# Output of a DFT surrogate for possibly hypothetical materials

| Formula | Symmetry | Functional | Poisson coefficient |
|---|---|---|---|
| La2PdAu2 | P4/mbm | ML-r²SCAN | 0.382 |
| FeTa2Se2O10 | #2 | ML-r²SCAN+U | 0.239 |